Please note that all values here are machine-learned estimates of the indicated method's results, not actual calculations or measurements. Some random noise has been added.

For the Ag-Ni pair (Ag_i–Ni_i) in zinc-blende Si0.5Ge0.5 (alloy in an ordered configuration), we find the ML-estimated HSE06 hybrid DFT complex binding energy (positive if bound) for neutral pair from neutral constituents to be about 1.0 eV.
If you need the binding energy for the 1NN complex of one Na atom in place of a host Mo atom with substitutional La on the Mo site in ML molybdenum disulfide (remark: all defects neutral), ML-estimated HSE06 hybrid DFT gives 0.4 eV.
We consider a complex of interstitial carbon and interstitial molybdenum (C$_{i}$–Mo$_{i}$) in diamond cubic Si (Fd-3m), for which the ML-estimated HSE06 hybrid DFT binding energy E$_b$ (positive = bound) for neutral defects is about 1.5 eV.
Turning to C_Ge-Co_Ge in zincblende Si0.5Ge0.5 (alloy in an ordered configuration), the ML-estimated HSE06 hybrid DFT E_bind (neutral pair from neutral constituents, isolated defects minus complex) amounts to about -0.2 eV.
Property: work of separation after relaxation; system: Hf-terminated aluminium diboride-structured hafnium diboride (0001) covered first with Al at a coverage of 1.43 ML and then with antimony (0001) (remark: not checked against measurements); ML-estimated r2SCAN meta-GGA value: 1.2 J m-2.
As for Ag on Ge's site next to interstitial Zr in zinc-blende SiGe (F-43m, an ordered alloy), the E_bind for neutral pair from neutral constituents (positive means attraction) with ML-estimated HSE06 hybrid DFT comes out at 1.7 eV.
This section concerns Bi on a host lattice site where vanadium meets SiGe (110) (remark: an idealized interface), whose bulk-to-interface transfer energy (dopant energy at the best interface site minus that in the semiconductor) in ML-estimated r2SCAN meta-GGA is -0.8 eV.
Within ML-estimated HSE06 hybrid DFT, the complex binding energy (positive if bound) for neutral defects for a hafnium-for-germanium substitution complexed with a vanadium interstitial in zincblende SiGe (F-43m, ordered alloy) comes to 1.0 eV.
Next is substitutional Bi at the plane of contact between erbium and silicon (111) (remark: an idealized interface), where ML-estimated r2SCAN meta-GGA puts the interface segregation energy at -0.6 eV.
The entry for the titanium (0001)/bismite-structured bismuth oxide (-101) boundary decorated with a sheet density of 1.2e15 Ti atoms per cm² (remark: not checked against measurements) records the ML-estimated r2SCAN meta-GGA relaxed work of separation (impurity left on the energetically preferred surface) as 3.29 J m-2.
The ML-estimated r2SCAN meta-GGA best-site segregation energy (interface minus semiconductor interior) for the Na interstitial at the silicon (100) face beneath a layer of Zr₆FeAl₂ (remark: an idealized interface) is -1.07 eV.
